# Properties predicted by machine learning for materials that may not exist (not calculations)

ML-HSEsol predicts that Sr2Hf2Ti3Bi4O18 (space group Aea2) has a predicted band gap of 3.78 eV.

an ML model of a dielectric-dependent hybrid+SOC predicts that the interface of CaHf0.75Zr0.25O3 with Sr0.5Ba0.5TiO3, pseudomorphic on YScO3(001) (remark: this method failed a lab check) has a conduction band step from CaZr0.25Hf0.75O3 to Ba0.5Sr0.5TiO3 of -2.45 eV.

ML-r²SCAN+rVV10 gives TiSb2 (101) deposited on BeF2 (10-11) (remark: this method failed a lab check) a work of separation of 0.56 J/m^2.

ML-DFT (r2SCAN) gives MoPdAg2 (space group P21/m) a formation enthalpy of 0.06 eV atom⁻¹.

ML-r²SCAN+rVV10 predicts that Nb6C5 (11-1) deposited on KLaS2 (10-14), fit 4 (remark: this method failed a lab check) has a work of separation of 1.30 J/m^2.

ML-r²SCAN+rVV10 with HSE06 band edges predicts that the cubic La (100)/BeAl2O4 (010) interface (remark: this method failed a lab check) has an Ec − EF at the interface of 2.87 eV.

ML-r²SCAN+rVV10 predicts that Nb15SiB16 (space group Cmm2) has a predicted band gap of 0.00 eV.

ML-DFT (r2SCAN) predicts that Tc2TaIn (space group P4/mmm) has a Drude plasma energy ħΩ_p of 4.88 eV.